Estimates from a network trained on simulations for real and hypothetical materials (not first-principles results)

When monoclinic GaLi3Na3Sb2P (space group #11) is calculated with ML-r²SCAN with spin–orbit coupling, the coefficient α of the linear-in-k spin splitting in the conduction band is 0.0000 eV Å.
We ran ML-r²SCAN with spin–orbit coupling on Ag5NpO6 (space group C2/m) and found that its coefficient α of the linear-in-k spin splitting in the conduction band is 0.0000 eV Å.
When monoclinic ZrLiKS3 (space group #11) is calculated with ML-r²SCAN with spin–orbit coupling, the coefficient α of the linear-in-k spin splitting in the conduction band is 0.0000 eV Å.
When ZnH23C12 (space group C2/c) is calculated with ML-r²SCAN with spin–orbit coupling, the coefficient α of the linear-in-k spin splitting in the conduction band is 0.0000 eV Å.
We ran ML-r²SCAN with spin–orbit coupling on monoclinic AuRbH4 (space group #15) and found that its coefficient α of the linear-in-k spin splitting in the conduction band is 0.0000 eV Å.
When orthorhombic Sc3AsSe6 (space group #36) is calculated with ML-r²SCAN with spin–orbit coupling, the coefficient α of the linear-in-k spin splitting in the conduction band is 0.0887 eV Å.
When monoclinic La2GeSe4 (space group #13) is calculated with ML-r²SCAN with spin–orbit coupling, the coefficient α of the linear-in-k spin splitting in the conduction band is 0.0000 eV Å.
When trigonal YSrKCl6 (space group #163) is calculated with ML-r²SCAN with spin–orbit coupling, the coefficient α of the linear-in-k spin splitting in the conduction band is 0.0000 eV Å.
When BiPbNbO6 (space group P42nm) is calculated with ML-r²SCAN with spin–orbit coupling, the coefficient α of the linear-in-k spin splitting in the conduction band is 0.2143 eV Å.
When tetragonal Ca3Fr4Br10 (space group #139) is calculated with ML-r²SCAN with spin–orbit coupling, the coefficient α of the linear-in-k spin splitting in the conduction band is 0.0000 eV Å.
When triclinic N16H12F2O2S (space group #2) is calculated with ML-r²SCAN with spin–orbit coupling, the coefficient α of the linear-in-k spin splitting in the conduction band is 0.0000 eV Å.
When tetragonal C12H12N2O2P (space group #85) is calculated with ML-r²SCAN with spin–orbit coupling, the coefficient α of the linear-in-k spin splitting in the conduction band is 0.0000 eV Å.